Predictions of a model fitted to DFT for real and hypothetical materials

a Zn6O5F2(103) slab (I-4m2, no. 119) was studied in ML-r²SCAN, where its surface formation energy equals 0.94 J/m2.
Within ML-r²SCAN, Ba5Ni4Se (Immm) is found to have a ΔE_f of -0.39 eV atom⁻¹.
Within ML-DD-RSH-CAM, a V_N center in CaMnNbN3 (calcium manganese niobium nitride) (Cc, no. 9) (remark: further charges may be stable) is found to have a (0/-) CTL above the VBM of 2.74 eV.
Ga10H14Cu2Cl2N4Se2 (P2_1/c, no. 14) was studied in ML-r²SCAN+rVV10, where its bulk modulus equals 23.3 GPa.